Machine-learned estimates follow: all values approximate what the named method would give, and none is a calculation or measurement. Some random noise has been added.

For a system consisting of interstitial Ag next to interstitial Na in anatase TiO2 (I41/amd), the ML-estimated HSE06 binding energy (positive if they attract) (between neutral defects) is 0.5 eV.
The defect-pair binding energy for one Sb atom in place of a host Se atom immediately neighbouring the Fe_W substitutional defect in WSe2 monolayer (remark: all defects neutral), according to ML-estimated HSE06, is 1.13 eV.
The pairing energy (neutral defects, > 0 is attractive) for the complex formed by a Mg atom occupying a Be lattice site and a Ni interstitial (Mg(Be)–Ni(i)) in wurtzite BeO, according to ML-estimated HSE06, is about 1.3 eV.
We consider Ag(001) on Al-terminated Ti2AlC(0001) (211 MAX type) with 10.3 atoms of Zr per square nanometre where the two meet (remark: this method has passed no lab check, and failed one on pairs that react), for which the ML-estimated r2SCAN+rVV10 relaxed separation work is about 2.9 J/m^2.
Q: What is the ML-estimated r2SCAN+rVV10 relaxed separation energy per unit area for Y2O3(110) (bixbyite type) covered first with 0.20 ML of O and then with Pd(001) (remark: this method failed a lab check: a work of adhesion's change between two substrates)? A: about 1.6 J/m^2.
ML-estimated HSE06 predicts the binding energy (positive if they attract) (between neutral defects) for tellurium incorporated on the oxygen sublattice neighboring silicon incorporated on the oxygen sublattice in anatase O2Ti (I4_1/amd) to be about -0.1 eV.
Method: ML-estimated r²SCAN; property: dopant segregation energy (best interface site relative to the semiconductor interior, negative if the interface is preferred); structure: an interface between HfN (rock salt) and Ge(110) containing the Mg_Ge substitutional defect (remark: an idealized interface); value: -0.5 eV.
For the dopant segregation energy of the Pd interstitial at the interface that Ge(111) forms with Pd2Si (Fe2P type) (remark: an idealized interface), ML-estimated r²SCAN yields -1.54 eV.
We report the ML-estimated HSE06 binding energy of the complex (neutral defects, positive means attraction) for a N–B defect pair (N_i–B_i) in zinc-blende SiGe (F-43m, compositionally ordered alloy) as 3.2 eV.
Density functional theory with ML-estimated HSE06 puts the binding energy (neutral pair from neutral constituents, positive if bound) for a copper-on-silicon substitution adjacent to a carbon-on-germanium substitution in zincblende SiGe (ordered alloy) at 0.75 eV.
Going by ML-estimated r²SCAN, the segregation energy (energy change on moving the dopant from inside the semiconductor to its most stable interface site) for interstitial Fe where Al2Ti2O7 meets Si(001) (remark: an idealized interface; a learned potential made the glass) should be -0.1 eV.
